- TaLi₂AgTe₄ (C2/c, no. 15): ML-G0W0 with spin-orbit coupling estimated energy band gap 2.1 eV
- IrSbS₄ (C2/m, no. 12): ML-hybrid DFT (HSE06) estimated energy band gap 1.7 eV
- ReK₅O₆ (C2/m, no. 12): ML-hybrid DFT (HSE06) estimated energy band gap 3.7 eV
- Mo₄U₂Cs₆O₂₁ (P1̄, no. 2): ML-hybrid DFT (HSE06) estimated energy band gap 4.2 eV
- P₃Sb₂Te₅ (I4̄3m, no. 217): ML-hybrid DFT (HSE06) estimated energy band gap 1.0 eV
- Tc₁₂NaBr₂₅ (P1̄, no. 2): ML-G0W0 with spin-orbit coupling estimated energy band gap 1.9 eV
- NpSrRbO₄ (I4mm, no. 107): ML-hybrid DFT (HSE06) estimated energy band gap 2.7 eV
- MoZrSr₂O₆ (P4/mmm, no. 123): ML-hybrid DFT (HSE06) estimated energy band gap 0.7 eV
- ZnMg₂CaSi₄N₈ (P1̄, no. 2): ML-hybrid DFT (HSE06) estimated energy band gap 4.6 eV
- GaYBa₂O₅ (P2₁/c, no. 14): ML-hybrid DFT (HSE06) estimated energy band gap 5.2 eV
- CsFe2Al3O8 (P31m): ML-hybrid DFT (HSE06) estimated energy band gap 4.4 eV
- SrS₃O₉ (C2, no. 5): ML-hybrid DFT (HSE06) estimated energy band gap 4.6 eV
- ZnHgSe₂ (Ibam, no. 72): ML-DD-RSH-CAM with spin-orbit coupling estimated energy band gap 1.6 eV
- LuSc3(BO3)4 (C2/c): ML-hybrid DFT (HSE06) estimated energy band gap 6.3 eV
- GeY₂Te₄ (R3m, no. 160): ML-HSE06+D3 estimated energy band gap 1.0 eV
- TiHfBa₂SO₇ (P1̄, no. 2): ML-hybrid DFT (HSE06) estimated energy band gap 2.8 eV
- K3Ba2Sr2VO12 (P212121): ML-DD-RSH-CAM with spin-orbit coupling estimated energy band gap 6.1 eV
- NbOF3 (Cmcm): ML-hybrid DFT (HSE06) estimated energy band gap 4.1 eV
- Cu₄GeP₈ (I4₁/a, no. 88): ML-hybrid DFT (HSE06) estimated energy band gap 1.7 eV
- Fe₂Ni₃P₂Pd₁₀Pt₉ (Cm, no. 8): ML-hybrid DFT (HSE06) estimated energy band gap 0.0 eV
- Bi₂TeSe₂ (P3̄m1, no. 164): ML-DD-RSH-CAM with spin-orbit coupling estimated energy band gap 0.5 eV
- Rb3BeCl5 (I4/mcm): ML-hybrid DFT (HSE06) estimated energy band gap 6.6 eV
- GdSn22NbO48 (Cmm2): ML-hybrid DFT (HSE06) estimated energy band gap 3.0 eV
- YLa₂Rb₃O₆ (C2/m, no. 12): ML-hybrid DFT (HSE06) estimated energy band gap 4.9 eV
- Be₇P₃ON₉ (Pmm2, no. 25): ML-hybrid DFT (HSE06) estimated energy band gap 4.9 eV
- MoSn₂NiMn₄ (I4mm, no. 107): ML-hybrid DFT (HSE06) estimated energy band gap 0.0 eV
- Zn₂CaCl₆ (P3̄1m, no. 162): ML-hybrid DFT (HSE06) estimated energy band gap 5.8 eV
- La₂SiO₈S (I4̄, no. 82): ML-hybrid DFT (HSE06) estimated energy band gap 6.6 eV
- HfSO₄ (Cmcm, no. 63): ML-hybrid DFT (HSE06) estimated energy band gap 4.7 eV
- SnMgSrS₄ (P2/m, no. 10): ML-hybrid DFT (HSE06) estimated energy band gap 1.8 eV
- Rb₅KTe₃ (P3m1, no. 156): ML-HSEsol estimated energy band gap 2.4 eV
- PtKCsTe₂ (Imm2, no. 44): ML-hybrid DFT (HSE06) estimated energy band gap 1.6 eV